Approximate values from a learned model for materials that may not exist

1. BaCr2O4 in No. 227, (100) facet: ML-RPBE H adsorption energy (RPBE) -0.11 eV
2. BeSnAsP in No. 9, P-site Si (Si_P): ML-HSE06 (remark: further charges may be stable) trap level Et − Ev (0/-1) 0.16 eV
3. SnO2 (110)–In (101) interface: ML-r2SCAN+rVV10 with HSE06 band edges Schottky barrier Φn -0.49 eV
4. HfFe2Ni in No. 11: ML-r2SCAN estimated Eg 0.00 eV